## MgHfMn2 (space group Cm)
ML-DFT-r2SCAN results
ω$_p$: 2.03 eV

## orthorhombic Ca2 In1 N2 (space group Cmce, #64)
ML-DFT-r2SCAN results
ω$_p$: 2.38 eV

## rhombohedral B4 Be4 Sc3 Zr3 (space group R$\bar{3}$m, #166)
ML-r2SCAN+rVV10 results
ω$_p$: 3.08 eV

## monoclinic Ba2 Pb1 Sn1 (space group P2$_1$/m, #11)
ML-DFT-r2SCAN results
ω$_p$: 1.43 eV

## rhombohedral Pd1 Rh2 Sc4 (space group R$\bar{3}$m, #166)
ML-DFT-r2SCAN results
ω$_p$: 3.95 eV

## monoclinic As1 Au1 La4 S2 (space group P2/m, #10)
ML-r2SCAN+rVV10 results
ω$_p$: 2.46 eV

## orthorhombic Ag2 In8 Zn1 (space group Imm2, #44)
ML-DFT-r2SCAN results
ω$_p$: 6.43 eV

## tetragonal As3 Ca2 Cu1 Fe4 (space group P$\bar{4}$m2, #115)
ML-DFT-r2SCAN results
ω$_p$: 1.57 eV

## orthorhombic La3 Ru2 Zn4 (space group Cmcm, #63)
ML-DFT-r2SCAN results
ω$_p$: 2.71 eV

## trigonal Ga2 Mg1 Pt2 Y1 (space group P$\bar{3}$m1, #164)
ML-DFT-r2SCAN results
ω$_p$: 5.92 eV

## tetragonal Al5 Ir1 (space group I4/mcm, #140)
ML-DFT-r2SCAN results
ω$_p$: 2.84 eV

## rhombohedral Ga1 Ge3 La4 (space group R3, #146)
ML-DFT-r2SCAN results
ω$_p$: 1.72 eV